formula  space group  case  functional  remark  result
SiO2/HfO2 (amorphous, oxide dipole layer with Mo/Ca = 75/25)  -  -  ML-r2SCAN  a learned potential made the glass; this method failed a lab check; the HfO2 is largely crystalline  Vt shift -0.419 V
Ge1 P3 Tl1 Zn1  C222, orthorhombic  -  ML-r2SCAN  -  bulk modulus B0 71 GPa
MgV2O4  Fd-3m  (111) surface  ML-r2SCAN  -  γ_surf 1.83 J m⁻²
Pt3Sn(111)–IrSi(011) interface  -  -  ML-r2SCAN+rVV10  this method failed a lab check  interface separation energy 3.11 J m⁻²
Ru2NiAl intermetallic  Fm-3m, cubic  -  ML-r2SCAN  -  plasma energy ħω_p 5.14 eV
Mo2 O14 Pd1 Tc1 V2  C2/m, monoclinic  -  ML-r2SCAN+U  -  shear elastic modulus 30.5 GPa
Ac2LaNdS8  I4mm  -  ML-r2SCAN+rVV10  -  shear elastic modulus 37.1 GPa
PbHf0.5Ge0.5O3/YGa0.25Lu0.75O3 heterojunction grown on NdScO3(001)  -  -  an ML model of a dielectric-dependent hybrid with spin–orbit coupling  this method failed a lab check  valence band offset ΔEv (positive if lower in the second layer) 0.22 eV